Surrogate-model predictions

* orthorhombic Si2N2O, carbon at an oxygen site paired with a selenium atom occupying an oxygen site: ML-estimated HSE06 (remark: shallow levels aren't counted) +1/0 level, VBM-referenced 1.52 eV
* monoclinic HfO2, Ba on Hf's site next to Mn on Hf's site: estimated HSE06 (remark: shallow levels aren't counted) E_C − ε(0/-1) 4.09 eV
* SiGe, ordered as zinc blende (the real alloy is random), single Na atom replacing Si next to an interstitial H atom: ML-predicted HSE06 binding energy with the Fermi level at mid-gap 1.3 eV
* zinc-blende ZnTe, Al_int in charge state +1: ML-estimated r2SCAN migration energy 1.03 eV
* cubic BN, substitutional Si on the B site directly beside La at a site normally held by B: estimated HSE06 binding energy (positive if they attract) (La_B(0) + Si_B(+1) → La_B–Si_B(+1)) 0.04 eV
* tetragonal SrTiO3 (I4/mcm), Al_Sr-Li_i pair: surrogate HSE06 binding energy (positive if they attract) (Al_Sr(+1) + Li_i(+1) → Al_Sr–Li_i(+2)) 0.27 eV
* α-quartz GeO2 (P3121), 1NN complex of the Cl_O substitutional defect with Y substituting for Ge: ML-HSE06 binding energy for all-neutral constituents 4.76 eV
* α-Al2O3, Li on Al's site next to Li on Al's site: estimated HSE06 (remark: shallow levels aren't counted) charge transition level (+1/0) below the conduction band minimum 7.51 eV
* B1 magnesium oxide, vanadium in an interstitial position next to F in an interstitial position: estimated HSE06 hybrid DFT pairing energy (Fᵢ⁻ + vanadiumᵢ²⁺ → (Fᵢ–vanadiumᵢ)⁺, > 0 is attractive) 1.27 eV
* α-quartz SiO2 (P3221), Ga at a site normally held by Si as a nearest neighbour of a single P atom replacing O: ML-HSE06 (remark: shallow levels aren't counted) CBM-referenced depth of ε(+1/0) 5.09 eV
* bixbyite In2O3, complex of Be at an In site and Zr substituting for In: surrogate HSE06 (remark: shallow levels aren't counted) location of ε(+2/+1) above the valence band edge 0.59 eV
* diamond-cubic Ge (Fd-3m), Al on Ge's site next to interstitial Na: estimated HSE06 binding energy (positive if they attract) (Fermi level at the conduction band's bottom) 0.38 eV
* hafnon, HfSiO4, Te on interstitial sites, q = -2: ML-estimated r2SCAN migration barrier 0.73 eV
* β-Ga2O3, extra Cl atom between lattice sites paired with the Fe_Ga substitutional defect at nearest-neighbour distance: ML-estimated HSE06 complex binding energy, Fe_Ga(0) + Cl_i(+1) → Fe_Ga–Cl_i(+1) 0.2 eV
* ZnO (P63mc), As_O–V_O complex [+1], wurtzite: surrogate r2SCAN kinetic barrier to long-range diffusion 2 eV
* 2H-MoS2 (P63/mmc), substitutional P on the S sublattice paired with Zn replacing a Mo atom: ML-predicted HSE06 (remark: shallow levels aren't counted) (0/-1) level measured from the valence band maximum 0.2 eV
* 3C-SiC, 1NN complex of the Cr-on-Si substitution with substitutional Mg on the C site: estimated HSE06 reaction energy gain for Cr_Si(0) + Mg_C(+1) → Cr_Si–Mg_C(+1) 1.75 eV
* CoSi2, K_Co with a neighbouring V_Co, fluorite-type: estimated r2SCAN hopping barrier for long-range diffusion 2.78 eV
* zinc-blende GaAs, complex of Ta substituting for Ga and a H_i interstitial: ML-HSE06 Fermi-level-dependent binding energy at mid-gap 0.77 eV
* wurtzite AlN, Ni on Al's site next to interstitial H: surrogate HSE06 (remark: shallow levels aren't counted) ε(+1/0) above the valence band maximum 0.33 eV
* zircon, ZrSiO4, Se_O + V_O complex with charge 0: estimated HSE06 migration barrier 4.28 eV
* rhombohedral LaAlO3, B occupying one La site next to the K_i defect: ML-estimated HSE06 binding energy (Fermi level at mid-gap) 0.8 eV
* ZnSe (F-43m), Cu interstitial in the +2 charge state, zinc-blende: ML-HSE06 migration energy 0.47 eV
* monoclinic ZrO2, interstitial N next to interstitial Ni: ML-HSE06 energy lowering upon pairing, N_i(-2) + Ni_i(0) → N_i–Ni_i(-2) 0.59 eV